Output of a DFT surrogate for known or invented materials.

We ran ML-r2SCAN+rVV10 with HSE06 band edges on a film of TlAgTe(101) on HfO$_2$(011) [Pbca] and found that its valence band offset of TlAgTe with respect to HfO$_2$ is 3.06 eV.

We ran ML-DFT-r2SCAN on SrAgScSe2S in Cmcm and found that its average electron effective mass is 0.90 m_0.